Estimates, from a fitted model

Columns: ML-estimated melting temperature [K]; ML-estimated Debye temperature [K]; ML-estimated thermal conductivity [W/(m K)]
Rb3BiBr6: 812, 119, 0.364
YZr: 1683, 251, 16.1
Ho5Pt2: 1636, 173, 1.58
K2PdI6: 625, 110, 0.69
P0.19V0.76O: 1966, 558, 4.54
Ca0.9Sr0.1F2: 1543, 483, 5.2
HgAu3: 941, 135, 56
NdInSe3: 1329, 218, 0.84
Nd26In9Au8: 1288, 169, 3.62
La2Al: 1156, 194, 5.7
thallium(III) sulfide: 663, 142, 0.74
LiZnCd9Sb7: 780, 158, 0.96
CdSiN2 (I-42d): 1871, 552, 13.5
LiTbFe2O5: 1689, 489, 4.49
YbNi (Pnma): 1138, 195, 23.1
K3PrBr6: 914, 145, 0.67
TlHgCu2Se4: 871, 185, 1.39
LaTeI: 1430, 158, 0.97
SrRu2: 1523, 217, 13.5
KPt2: 1530, 223, 27.4
TlBi: 464, 98.2, 9.5
Cs6Na3Sb4Br21: 805, 134, 0.284
BaTbB7O13: 1316, 494, 2.90
Ru2Ga: 1721, 379, 14.4